Neural-network predictions for possibly hypothetical materials

crystal; symmetry; case; method; remark; result
MgS; Fm-3m; neutral S vacancy, S-rich; ML-HSE06; -; ΔEf 4.77 eV
monoclinic Rb2PuO2I4 (11-1) surface; C2/m, No. 12; -; ML-r2SCAN+rVV10; -; surface energy γ 0.19 J/m²
hexagonal LaHSiO3; P-62c, No. 190; -; ML-r2SCAN; -; static k value 12.6
Nd2Be2SiO7; P-421m; -; ML-r2SCAN; without LO-TO splitting; highest optical phonon frequency at Γ 1014 cm-1
triclinic NaZn2AlS4; P-1, No. 2; -; ML-r2SCAN; -; static k value 8.2
tetragonal FeTaMoO6 (100) surface; P4_2nm, No. 102; -; ML-r2SCAN+U+rVV10; -; IP 5.92 eV
rhombohedral Re4Pu6Se3 (01-12) surface; R3m, No. 160; -; ML-RPBE; -; RPBE ΔE_ads(*H) -0.61 eV
In0.5Ga0.5As0.5Sb0.5/InAs0.8125Sb0.1875 on GaSb(001); -; -; ML-HSE06+SOC; this method failed a lab check; ΔEc (InAs0.8125Sb0.1875 relative to In0.5Ga0.5As0.5Sb0.5) -0.35 eV
monoclinic Gd2SiO5 (gadolinium oxyorthosilicate); C2/c, No. 15; -; ML-r2SCAN; without LO-TO splitting; highest optical phonon frequency at Γ 979 cm-1
orthorhombic Zr6Ti3Nb4Ag3; Pnma, No. 62; -; ML-r2SCAN; -; electrical resistivity at 300 K 131 μΩ cm
rhombohedral ordered Ga0.5Al0.5Sb; R3m, No. 160; magnesium-on-gallium substitution, at the defect's most favorable μ limit; ML-r2SCAN+rVV10 with HSE06 band edges; further charges may be stable; defect formation enthalpy with the Fermi energy at midgap 0.38 eV
I-42d CuBSe2 (101) with a Fm-3m PbS (100) overlayer; -; -; ML-r2SCAN+rVV10 with HSE06 band edges; -; ΔEv (PbS relative to CuBSe2) 0.02 eV
tetragonal Ta5Mn4Fe; P4/mmm, No. 123; -; ML-r2SCAN; -; shear modulus 119 GPa
cubic Bi3Ga5O12; Ia-3d, No. 230; native gallium interstitial, at the defect's most favorable μ limit; ML-r2SCAN with HSE06 band edges; further charges may be stable; defect formation enthalpy with the Fermi energy at midgap 4.32 eV
nickel containing dissolved iridium at 400 kelvin; -; -; ML-r2SCAN; -; intergranular segregation free energy -0.23 eV
Co4PdGa8; P4/mmm; (221) surface; ML-r2SCAN; -; surface energy γ 1.33 J/m²
trigonal KPbRhCl6; P-31c, No. 163; neutral chlorine vacancy defect, Cl-rich conditions; ML-r2SCAN+rVV10; -; ΔEf 2.44 eV
bilayer PdTeSe; -; -; ML-r2SCAN+rVV10; this method failed a lab check; work of separation 0.597 J/m²
F-43m CdTe (110) with a P2_1/c Bi2O3 (010) overlayer; -; -; ML-r2SCAN+rVV10 with HSE06 band edges; -; ΔEv (Bi2O3 relative to CdTe) -1.13 eV
triclinic Si10H16O4Se2; P-1, No. 2; -; ML-r2SCAN+rVV10; -; electron effective mass m* 1.40 m_0
orthorhombic BaCaCoF7; Pnma, No. 62; -; ML-r2SCAN+U; -; predicted VBM–CBM gap 2.66 eV
LiCu2TaSe4; P-42m; -; ML-r2SCAN; -; high-frequency dielectric constant ε∞ (r2SCAN) 5.19
fcc copper; -; Al in dilute solid solution; ML-r2SCAN; -; impurity solution energy relative to its pure element -0.76 eV
monolayer α-In2Se3 (tetrahedral In down) on Cu(110); -; -; ML-r2SCAN+rVV10; -; unrelaxed work of separation W_sep 0.92 J/m²
orthorhombic Cu3VSeS3; Pmn2_1, No. 31; -; ML-r2SCAN+rVV10; -; electron effective mass m* 2.8 m_0
hexagonal Ta3Nb2VO15 (20-21) surface; P6_3, No. 173; -; ML-r2SCAN; -; IP 7.55 eV
cubic Sc2GeSe4; Fd-3m, No. 227; germanium antisite on the selenium site; ML-HSE06; further charges may be stable; (+/0) level relative to the valence band maximum 0.22 eV
Ge0.79Al0.21Ox glass; -; -; ML-r2SCAN+rVV10; a learned potential made the glass; per-atom formation energy -1.98 eV atom⁻¹
cubic Y4Ir6O19 (110) surface; I23, No. 197; -; ML-r2SCAN; -; ΔE_ads(CH3) at the r²SCAN level -0.53 eV
P4_2/mnm TiO2 (100)/Fm-3m Rb2O (111) stack, lattice match 2; -; -; ML-r2SCAN+rVV10; this method failed a lab check; work of separation 0.58 J/m²
HfRuRhW; R3m; -; ML-r2SCAN; -; ΔHf -0.35 eV atom⁻¹